Estimated by a model fitted to DFT

At the ML-predicted r²SCAN+rVV10 level, the tetragonal CoPt (001)/cubic NdPt2 (110) interface shows a W_sep of 3.93 J m-2.